Estimated by a model fitted to DFT

Calculations on a film of δ-Ni$_{2}$Si (001) on hexagonal Ni$_{3}$N (11$\bar{2}$1) with ML-r²SCAN+rVV10 yield an ideal work of separation of 3.93 J/m2.